Properties predicted by machine learning for possibly hypothetical materials (not first-principles results):

ML-r2SCAN with HSE06 band edges run on cation-ordered rock-salt Li3NbO4, substitutional N on the O site (N_O) (remark: further charges may be stable) finished: (0/-) thermodynamic transition level above the valence band edge = 2.00 eV
ML-r2SCAN+rVV10 with HSE06 band edges run on Ag2SnTeSe2 (Cmc21), substitutional vanadium on the Sn site (remark: further charges may be stable) finished: (0/-) thermodynamic transition level above the valence band edge = 0.57 eV
ML-r2SCAN with HSE06 band edges run on AlPO4 (P3121), N on O's site (remark: further charges may be stable) finished: (0/-) thermodynamic transition level above the valence band edge = 3.68 eV
ML-r2SCAN+rVV10 with HSE06 band edges run on YCd2AsSe2 (C2/c), Y on Cd's site (remark: further charges may be stable) finished: (0/-) thermodynamic transition level above the valence band edge = 1.57 eV
ML-DD-RSH-CAM run on TmNbO4 (P2/c), Nb-on-Tm antisite defect (Nb_Tm) (remark: further charges may be stable; 4f levels left out) finished: (0/-) thermodynamic transition level above the valence band edge = 5.13 eV
ML-DD-RSH-CAM run on La2ZnNiS5 (Pbcm), La vacancy (remark: further charges may be stable) finished: (0/-) thermodynamic transition level above the valence band edge = 0.48 eV
ML-HSE06 run on La3YO6 (Ia-3), N on O's site (remark: further charges may be stable) finished: (0/-) thermodynamic transition level above the valence band edge = 2.22 eV
ML-HSE06 run on zinc-blende GeSn, substitutional Al on the Sn site (Al_Sn) (remark: further charges may be stable) finished: (0/-) thermodynamic transition level above the valence band edge = 0.03 eV
ML-r2SCAN with HSE06 band edges run on Li4UO5 (I4/m), substitutional Nb on the U site (Nb_U) (remark: further charges may be stable) finished: (0/-) thermodynamic transition level above the valence band edge = 1.14 eV
ML-r2SCAN with HSE06 band edges run on SnGeO4 (I41md), substitutional C on the O site (C_O) (remark: further charges may be stable) finished: (0/-) thermodynamic transition level above the valence band edge = 2.49 eV
ML-r2SCAN with HSE06 band edges run on SrF2 (P42/mnm), F vacancy (remark: further charges may be stable) finished: (0/-) thermodynamic transition level above the valence band edge = 8.20 eV
ML-HSE06 run on Sr3Ta6Si4O26 (P-62m), substitutional W on the Ta site (W_Ta) (remark: further charges may be stable) finished: (0/-) thermodynamic transition level above the valence band edge = 4.27 eV
ML-DD-RSH-CAM run on Mg2InPN4 (Pmn21), Mg-on-In antisite defect (Mg_In) (remark: further charges may be stable) finished: (0/-) thermodynamic transition level above the valence band edge = 0.99 eV
ML-DD-RSH-CAM run on La2MgTiO6 (P21/c), substitutional N on the O site (N_O) (remark: further charges may be stable) finished: (0/-) thermodynamic transition level above the valence band edge = 2.63 eV
ML-r2SCAN+rVV10 with HSE06 band edges run on SiSeS (P21/c), N on Se's site (remark: further charges may be stable) finished: (0/-) thermodynamic transition level above the valence band edge = 1.01 eV
ML-HSE06 run on Ca3Zn2As2Se2 (R-3m), vacancy on the Zn sublattice (V_Zn) (remark: further charges may be stable) finished: (0/-) thermodynamic transition level above the valence band edge = 0.01 eV